Estimated by a model fitted to DFT

- rhombohedral NaInS2(10-14)/trigonal Nd2O2Se(01-11) junction: ML-r²SCAN+rVV10 separation work 0.9 J/m²
- tetragonal TiAl(110)/cubic CoAl(110) junction: ML-r²SCAN+rVV10 separation work 3.6 J/m²
- cubic Ni3Si(100)/orthorhombic Rb2PtS2(001) junction: ML-r²SCAN+rVV10 (remark: this method failed a lab check: work of separation) separation work 0.6 J/m²
- cubic SrTl(100)/TaN(11-20) [P-62m] junction: ML-r²SCAN+rVV10 separation work 2.4 J/m²
- cubic Fe(110)/monoclinic In6S7(100) junction: ML-r²SCAN+rVV10 (remark: this method failed a lab check: work of separation) separation work 2.2 J/m²
- hexagonal Ru(0001)/hexagonal Mg(10-11) junction: ML-r²SCAN+rVV10 separation work 3.1 J/m²
- R-3c GaF3(10-14) on R-3m SrZrN2(10-14): ML-r²SCAN+rVV10 separation work 1.1 J/m²
- trigonal Zr5Te6(10-11)/cubic Rh(100) junction: ML-r²SCAN+rVV10 separation work 2.7 J/m²
- cubic DyH2(111)/hexagonal Zr(0001) junction: ML-r²SCAN+rVV10 separation work 2.2 J/m²
- P4/mmm TaRu(101) on Pnma SnS(100): ML-r²SCAN+rVV10 (remark: this method failed a lab check: work of separation) separation work 2 J/m²
- orthorhombic LaOS(110)/hexagonal CdSe(10-10) junction: ML-r²SCAN+rVV10 separation work 0.7 J/m²
- cubic Pd(110)/cubic NdCd(100) junction: ML-r²SCAN+rVV10 separation work 4.7 J/m²